| Crystal | Symmetry | Method | Spin-orbit-corrected formation energy per atom [eV per atom] |
|---|---|---|---|
| Ag8GaSb2 | C2/m, No. 12 | ML-r²SCAN | 0.09 |